Wherever a method is named below, the value is a machine-learned estimate of what it would give, not a calculation or measurement. Some random noise has been added.

Modelling the (W$_{Ga}$–Mn$_{i}$) defect complex in zincblende GaAs (F$\bar{4}$3m) with ML-estimated HSE06, one finds that the complex binding energy for neutral pair from neutral constituents (isolated defects minus complex) is about 1.37 eV.
Here the binding energy (positive if they attract) (between neutral defects) for Mg on Ga's site next to Ru on Ga's site in zinc-blende GaAs (F-43m) is given by ML-estimated HSE06 as about 0.56 eV.
Question: For Si on O's site next to interstitial O in alpha-SnO (P4/nmm), what is the pairing energy (> 0 is attractive) for neutral pair from neutral constituents in ML-estimated HSE06? Answer: 1.2 eV.
The ML-estimated HSE06 prediction for the binding energy for neutral defects (energy released on pairing) of the Pt-Mn pair (Pt$_\text{In}$–Mn$_\text{i}$) in InP is 1.7 eV.
The ML-estimated HSE06 data give the E<sub>bind</sub> for neutral defects (> 0 is attractive) for the F–Ti complex (F<sub>i</sub>–Ti<sub>Si</sub>) in zircon-type ZrSiO<sub>4</sub> as 1.9 eV.
Applied to a complex of interstitial Fe and substitutional N on the As site (Fe_i–N_As) in B3 aluminum arsenide, ML-estimated HSE06 gives the binding energy (neutral pair from neutral constituents, positive if bound) as 1.9 eV.
The binding energy (positive if they attract) (between neutral defects) obtained with ML-estimated HSE06 for a Ti–W defect pair (Ti<sub>i</sub>–W<sub>i</sub>) in alpha-alumina is about 1.0 eV.
For the Eb for neutral pair from neutral constituents (positive = bound) for a Cl–Sn defect pair (Cl_Te–Sn_Cd) in cubic CdTe, the ML-estimated HSE06 value is 0.6 eV.
The ML-estimated HSE06 binding energy (positive if they attract) (between neutral defects) for the Sr–Ag complex (Sr_Si–Ag_i) in 3C-silicon carbide (#216) is 3.3 eV.
Based on ML-estimated HSE06, the neutral-state binding energy for 1L MoSe2 containing an added hafnium atom on top of the layer and phosphorus occupying one Mo site as nearest neighbours is estimated at 3.7 eV.
Based on ML-estimated HSE06, the binding energy (drop in energy from two distant neutral defects to one neutral pair) for an extra aluminum atom on the monolayer adjacent to the Ni_W substitutional defect in 1L WSe2 is estimated at 3.23 eV.
Within the ML-estimated HSE06 approximation, the binding energy (positive if they attract) (between neutral defects) for the Mo-Pt pair (Mo_{Si}–Pt_{Si}) in hafnon (HfSiO4) takes the value 1.8 eV.
The short answer is that the ML-estimated HSE06 binding energy for neutral pair from neutral constituents (energy released on pairing) for the Cd–Sc complex (Cd$_\text{B}$–Sc$_\text{i}$) in zinc-blende BN is 5.50 eV.
The value we adopt for the ML-estimated HSE06 binding energy (positive if they attract) (between neutral defects) of the complex formed by a barium-on-silicon substitution and a platinum interstitial defect in β-silicon nitride (P6_3/m) is about 6.27 eV.
The entry for the vacancy-platinum pair (Vac_O–Ptᵢ) in IGZO (No. 10, modeled as an ordered alloy) records the ML-estimated HSE06 binding energy of the complex for neutral defects (positive means attraction) as 2.6 eV.
